Task: estimate the ML-HSE06 result for Ga on Cd's site in CdTe (F-43m) (remark: further charges may be stable).
Answer: trap level E_t − E_v (+/0) 1.57 eV

Q: What does ML-DD-RSH-CAM give for a Ge atom occupying an Al lattice site (Ge_Al) in Na6Al3Ag3As4P2 (Amm2, #38) (remark: further charges may be stable)?
A: The trap level E_t − E_v (+/0) is 1.00 eV.